Learned estimates of DFT results for real and hypothetical materials

Calculations on Ca2CuZn6 in P-3m1 with ML-DFT (r2SCAN) yield an estimated E_gap of 0.0 eV.